Surrogate-model predictions

According to surrogate r²SCAN, W migration by the interstitial mechanism in SnO2 (space group P42/mnm) (rutile, charge +4) has a migration barrier of 1.55 eV.
According to surrogate r²SCAN, migration of the Si interstitial in ZnO (+2 charge state) has a migration barrier of 1.03 eV.
According to surrogate r²SCAN, migration of the vanadium interstitial in CdTe (+1 charge state) has a migration barrier of 0.74 eV.
At the surrogate HSE06 level, diffusion of Ga-site Ni via Ga vacancies in GaSb (neutral) shows a migration barrier of 1.5 eV.
At the ML-predicted r²SCAN level, diffusion of Si-site W via Si vacancies in TiSi$_{2}$ (space group Fddd, No. 70) (C54) shows a migration barrier of 1.75 eV.
At the estimated r²SCAN level, Te migration by the interstitial mechanism in SrTiO3 (space group I4/mcm) (tetragonal, charge -2) shows a migration barrier of 1.45 eV.
At the surrogate HSE06 level, migration of the O interstitial in AlN (+2 charge state) shows a migration barrier of 2.39 eV.
At the ML-predicted r²SCAN level, migration of the Sc interstitial in C (space group Fd-3m, No. 227) (diamond-cubic, +3 charge state) shows a migration barrier of 2.41 eV.
At the estimated r²SCAN level, migration of the Bi interstitial in BN (space group P6$_{3}$/mmc, No. 194) (hexagonal, -1 charge state) shows a migration barrier of 0.33 eV.
According to ML-predicted r²SCAN, diffusion of Y-site Lu via Y vacancies in YOF (space group R-3m, No. 166) (rhombohedral, -3 charge state) has a migration barrier of 3.18 eV.
At the ML-predicted HSE06 level, migration of the La interstitial in ordered Si$_{0.5}$Ge$_{0.5}$ (space group F-43m, No. 216) (ordered zinc-blende, +3 charge state) shows a migration barrier of 1.66 eV.
At the ML-estimated r²SCAN level, diffusion of O-site P via O vacancies in HfO$_{2}$ (space group P2$_{1}$/c, No. 14) (monoclinic, -1 charge state) shows a migration barrier of 3.08 eV.
At the ML-predicted r²SCAN level, migration of the Fe interstitial in AlLaO$_{3}$ (space group R-3c, No. 167) (rhombohedral, +2 charge state) shows a migration barrier of 2.13 eV.
According to ML-predicted r²SCAN, migration of the Re interstitial in ZrO$_{2}$ (space group P4$_{2}$/nmc, No. 137) (tetragonal, neutral) has a migration barrier of 1.79 eV.
According to ML-predicted r²SCAN, Hf migration by the interstitial mechanism in Cu2O (space group Pn-3m) (cuprite, charge +2) has a migration barrier of 0.93 eV.
At the ML-estimated r²SCAN level, I migration by the interstitial mechanism in InP (space group F-43m) (zinc-blende, charge +1) shows a migration barrier of 1.06 eV.
According to surrogate r²SCAN, diffusion of Ga-site La via Ga vacancies in GaP (-3 charge state) has a migration barrier of 2.5 eV.
According to ML-predicted r²SCAN, migration of the Cu interstitial in ZnS (space group F-43m, No. 216) (zinc-blende, +2 charge state) has a migration barrier of 0.46 eV.
At the ML-estimated r²SCAN level, Li migration by the vacancy mechanism in SiC (space group P63mc) (4H, on Si's site, paired with a vacancy of Si, charge -2) shows a migration barrier of 3.56 eV.
According to ML-estimated r²SCAN, diffusion of La-site Li via La vacancies in La$_{2}$O$_{3}$ (space group P-3m1, No. 164) (hexagonal, -5 charge state) has a migration barrier of 1.16 eV.
According to ML-estimated r²SCAN, diffusion of Rh-site Hf via Rh vacancies in Rh has a migration barrier of 1.92 eV.
At the estimated r²SCAN level, Ba migration by the vacancy mechanism in Si (space group Fd-3m) (diamond-cubic, on Si's site, paired with a vacancy of Si, charge +2) shows a migration barrier of 2.32 eV.
According to ML-estimated r²SCAN, migration of the Cr interstitial in WS$_{2}$ (space group P6$_{3}$/mmc, No. 194) (bulk 2H, neutral) has a migration barrier of 1.05 eV.
According to ML-predicted HSE06, diffusion of Be-site Y via Be vacancies in BeO (space group P6$_{3}$mc, No. 186) (wurtzite, -1 charge state) has a migration barrier of 2.48 eV.
At the ML-predicted r²SCAN level, migration of the Nb interstitial in Al$_{2}$O$_{3}$ (space group R-3c, No. 167) (corundum, +2 charge state) shows a migration barrier of 3.1 eV.
At the estimated HSE06 level, diffusion of Te-site C via Te vacancies in ZnTe (+2 charge state) shows a migration barrier of 1.7 eV.
According to estimated HSE06, migration of the Sb interstitial in Ga$_{2}$O$_{3}$ (space group C2/m, No. 12) (β-phase, -1 charge state) has a migration barrier of 0.47 eV.
At the ML-predicted r²SCAN level, diffusion of Ge-site Nb via Ge vacancies in Ge (+2 charge state) shows a migration barrier of 1.67 eV.
At the estimated r²SCAN level, diffusion of N-site Cl via N vacancies in GaN (+3 charge state) shows a migration barrier of 3.95 eV.
At the estimated HSE06 level, migration of the Ru interstitial in In$_{2}$O$_{3}$ (space group Ia-3, No. 206) (bixbyite, +1 charge state) shows a migration barrier of 1.37 eV.
According to ML-r²SCAN, migration of the Ga interstitial in Si$_{2}$N$_{2}$O (space group Cmc2$_{1}$, No. 36) (orthorhombic, -1 charge state) has a migration barrier of 0.77 eV.
According to ML-estimated r²SCAN, diffusion of Ti-site Zn via Ti vacancies in TiO$_{2}$ (space group P4$_{2}$/mnm, No. 136) (rutile, -6 charge state) has a migration barrier of 1.58 eV.